{"compound": "dimagnesium titanate", "space_group": "P4_322, no. 95", "system": "Mg diffusing interstitially, ion charge: 2, path: the easiest", "method": "ML-HSE06 on a learned potential's paths", "migration barrier [eV]": 0.2}
{"compound": "K8CaSc6GeS16", "space_group": "P2/m", "system": "K migration by the vacancy mechanism, charge: 1, path: the easiest", "method": "ML-HSE06 on a learned potential's paths", "migration barrier [eV]": 0.6}